Estimated by a model fitted to DFT

Task: estimate the surrogate HSE06 result for Ag at a C site paired with a C_Si substitution in 4H-SiC.
Answer: complex binding energy for total charge -1 2.19 eV